Predictions of a model fitted to DFT for real and hypothetical materials (not simulated directly)

[ML-r2SCAN with HSE06's shift] amorphous S24Mg19Se57 (remark: a learned potential made the glass; this method failed a lab check): estimated Eg (Tauc) = 1.93 eV
[ML-HSE] Zn4SeS3 (R3m), Li on Zn's site (remark: further charges may be stable): acceptor ionization energy (0/-) = 0.10 eV
[ML-r²SCAN] ZrSc12Co14Sn6Ru2 (I-42m): room-temperature resistivity = 33.8 micro-ohm cm
[ML-r2SCAN with HSE06 band edges] YAs contact to 6H-SiC (000-1) (remark: this method failed a lab check): ΦBn = 2.50 eV
[ML-vdW-DF-cx] Al1 Fe2 Ga1 La4 (Amm2): E_form = -0.15 eV/atom
[an ML model of a dielectric-dependent hybrid+SOC] β-(AlxGa1−x)2O3 (x = 0.75)/β-AlxIn1−xGaO3 (x = 0.75) heterojunction grown on β-Ga2O3(010) (remark: this method failed a lab check): barrier height for holes going from β-Al1.5Ga0.5O3 to β-Al0.75In0.25GaO3 = -0.14 eV
[ML-r²SCAN] Ta1 W2 (Fd-3m), (331)-oriented surface: work function = 4.19 eV
[ML-r2SCAN+D4] Hf3 Mo1 S6 (P6_322): incompressibility = 93 GPa
[ML-r2SCAN+rVV10] melt-quenched amorphous strontium-antimony-selenium-sulfur (12 at.% Sr, 31 at.% Sb, 36 at.% Se and 21 at.% S) (remark: a learned potential made the glass): E_form = -0.51 eV/atom
[ML-r2SCAN+rVV10] Ca1 Ho2 O4 (C2): static dielectric constant κ = 15.3
[ML-HSE] melt-quenched amorphous Si17.8Sr10.8Y10O61.4 (remark: a learned potential made the glass): estimated electronic gap counting tail states = 5.45 eV
[ML-r²SCAN] Cd2 Se1 Te1 (P2_1/m), (001)-oriented surface: surface energy = 0.24 J/m^2
[ML-r2SCAN+rVV10] amorphous Hf52Al44Ti4 oxide (remark: a learned potential made the glass): mass per unit volume = 6.99 g/cc
[ML-r²SCAN] Pd3 Sb2 Sn1 (P2_1/m), (301)-oriented surface: work function = 4.62 eV
[an ML model of a dielectric-dependent hybrid+SOC] BaHfxGe1−xO3 (x = 0.5)/Ba0.5Ca0.5Hf0.25Sn0.75O3 heterojunction grown on PbSnO3(001) (remark: this method failed a lab check): barrier height for electrons going from BaHf0.5Ge0.5O3 to Ba0.5Ca0.5Hf0.25Sn0.75O3 = -1.58 eV
[ML-r²SCAN] Li3 Mg2 P3 Sr1 (P1): electron effective mass = 0.50 m_e
[ML-r²SCAN] Al2 Si1 Te1 (Pna2_1): electronic dielectric permittivity εel (r2SCAN meta-GGA) = 10.0
[ML-r²SCAN] C4 Pd4 Sr3 (F-43m): E_form = -0.21 eV/atom
[ML-HSE] F5 In1 Sr1 (P2_12_12_1), Mg_In center (remark: further charges may be stable): acceptor ionization energy (0/-) = 1.80 eV
[ML-r²SCAN] SrMg2Ga2N4 (P4/m): electronic dielectric permittivity εel (r2SCAN meta-GGA) = 5.37
[ML-r2SCAN+rVV10] Y4Te4H26RhC16O7 (P21): estimated bandgap energy = 0.46 eV
[ML-r2SCAN+rVV10] Ge (C2/m), isolated Ca solute atom: dissolution energy from the elemental solute = 0.19 eV
[ML-r²SCAN] Zr5Si3 contact to InP (110): γ_int = -0.07 J/m^2
[ML-r2SCAN+rVV10] Cu1 K1 Tb2 Te4 (Cmcm), temp. 300 K: isotope-pure lattice thermal conductivity (LTC) = 1.61 W/(m K)